Machine-learning estimates, not calculations

We ran surrogate HSE06 on the Y_Hf–Mn_Hf center in ferroelectric orthorhombic hafnia and found that its binding energy (positive if they attract) (Fermi level at the conduction band's bottom) is -0.36 eV.